Estimated by a model fitted to DFT

crystal	functional	remark	work of separation [J/m²]
NaCl-type PaAs (100)/B1 HoAs (100) interface	ML-predicted r²SCAN+rVV10	-	2
Pnnm Ti2Se(110) on P-3m1 Nd2O3(0001)	ML-predicted r²SCAN+rVV10	this method failed a lab check: work of separation	1.9